Ni2B (space group I4/mcm), (211) surface by an ML model of the study of adsorption in HSE06+D4 (starting from r²SCAN's structures) -> HSE06-D4 adsorption energy of CH3 0.2 eV
(110) cubic Co2BaAl surface (space group Fm-3m, cubic) by an ML model of the study of adsorption in HSE06 (starting from r²SCAN's structures) -> ΔE_ads(HCOO) at the HSE06 level -2.9 eV